Machine-learning estimates, not calculations

With ML-HSE06, we obtain for Fe replacing an In atom next to a Ti_In substitution in cubic In2O3 (remark: shallow levels aren't counted) a thermodynamic +1/0 level above the valence band of 2.04 eV.

With ML-predicted HSE06, we obtain for a nearest-neighbor pair of indium substituting for zirconium and chlorine substituting for oxygen in monoclinic ZrO2 a binding energy evaluated at the host's own trapped hole's level of 1.16 eV.

Calculations on a complex of sodium at an aluminum site and zinc in place of one aluminum atom in wurtzite AlN with surrogate HSE06 yield a binding energy (positive if they attract) (Na_Al(+1) + Zn_Al(0) → Na_Al–Zn_Al(+1)) of 0.43 eV.

With surrogate HSE06, we obtain for the 1NN complex of the Cd-on-Zn substitution with Hf substituting for In in InGaZnO4 in P2/m (an ordered alloy) a charge-neutral pair binding energy of 0.13 eV.

With ML-estimated HSE06, we obtain for a vacant N site and the Re_Si substitutional defect side by side in sinoite (Si2N2O) a Fermi-level-dependent binding energy at the conduction band's bottom of 1 eV.

With ML-HSE06, we obtain for the C_O-Si_La pair in hexagonal La2O3 in P-3m1 a pair binding energy at total charge +5 of 1.66 eV.

Calculations on Au(i)^+2 in HfO2 in Pca21 (polar orthorhombic) with estimated r2SCAN yield a migration barrier of 1.74 eV.

With ML-HSE06, we obtain for a complex of Sb on the Si site and a Cr atom at an interstitial site in c-Si (remark: shallow levels aren't counted) a ε(+2/+1) above the valence band maximum of 0.7 eV.

Calculations on a nearest-neighbor pair of a cobalt interstitial and a missing aluminum atom in θ-Al2O3 with ML-estimated HSE06 (remark: shallow levels aren't counted) yield a ε(+1/0) referenced to the valence band edge of 0.71 eV.

With ML-estimated HSE06, we obtain for H at an interstitial site as a nearest neighbour of Ca substituting for Al in rhombohedral LaAlO3 (remark: shallow levels aren't counted) a transition level above valence band (0/-2) of 4.42 eV.

Calculations on one N atom in place of a host O atom next to a single Re atom replacing Ti in anatase TiO2 in I41/amd with ML-estimated HSE06 (remark: shallow levels aren't counted) yield a ε(+8/+2) measured down from the conduction band edge of 1.94 eV.

With ML-estimated HSE06, we obtain for the Cu_Si-P_Si pair in 4H-SiC a binding energy (positive if they attract) (Cu_Si(-3) + P_Si(+1) → Cu_Si–P_Si(-2)) of 1.36 eV.

Calculations on diffusion of interstitial vanadium in bixbyite yttria (charge state +3) with ML-predicted HSE06 hybrid DFT yield a migration barrier of 2.03 eV.

With ML-predicted HSE06, we obtain for a Fe_Ga substitution paired with Hf in place of one Ga atom in β-Ga2O3 a reaction energy gain for Fe_Ga(0) + Hf_Ga(+1) → Fe_Ga–Hf_Ga(+1) of 0.06 eV.

Calculations on a Li_Ga substitution next to a Ni atom at an interstitial site in zinc-blende GaSb with surrogate HSE06 (remark: shallow levels aren't counted) yield a -1/-2 level relative to the VBM of 0.24 eV.

With surrogate r2SCAN, we obtain for Ba migration by the vacancy mechanism in C in Fd-3m (diamond-cubic, on C's site, paired with a vacancy of C, charge 0) a hopping barrier for long-range diffusion of 9.65 eV.

Calculations on Sc at a site normally held by Zr with a vacancy left by a missing Hf atom as its nearest neighbour in HfZrO4 in Pc (an ordered alloy) with ML-estimated HSE06 yield a binding energy (positive if they attract) (Fermi level at the host's own trapped hole's level) of 0.6 eV.

Calculations on a complex of phosphorus substituting for oxygen and an O_i interstitial in alpha-quartz SiO2 with ML-HSE06 yield a binding energy, neutral complex from neutral partners of 4.23 eV.

Calculations on Sn_i in charge state +4 in Sc2O3 in Ia-3 (bixbyite) with surrogate HSE06 yield a migration barrier of 2.12 eV.

Calculations on Se at a site normally held by As next to Li at an interstitial site in zinc-blende GaAs with ML-HSE06 yield a neutral-state association energy of -0.12 eV.

With surrogate HSE06, we obtain for the first-neighbour pair formed by C substituting for O and one Sc atom in place of a host Hf atom in hafnon (HfSiO4) a complex binding energy with E_F at the valence band's top of 1.84 eV.

With ML-predicted HSE06, we obtain for the Zr-on-B substitution and Li on the B sublattice on neighbouring sites in cubic BAs a charge-conserving binding energy for Li_B(-2) + Zr_B(+1) → Li_B–Zr_B(-1) of 0.95 eV.

With ML-HSE06, we obtain for the Be_Ga substitutional defect adjacent to a single Fe interstitial in wurtzite GaN (remark: shallow levels aren't counted) a +2/+1 level relative to the VBM of 0.37 eV.

With ML-predicted HSE06, we obtain for In on Zn's site next to interstitial Li in wurtzite ZnO a neutral complex dissociation energy of -0.49 eV.

With estimated HSE06, we obtain for Ru_int carrying total charge +3 in BN in F-43m (zinc-blende) a migration energy of 2.88 eV.